Surrogate-model predictions (not first-principles results).

compound & symmetry & method & predicted bandgap [eV] \\
\hline
K₂Li₄Mn₅Tl₂Br₂₀ & P1 & ML-HSE06 & 0.41 \\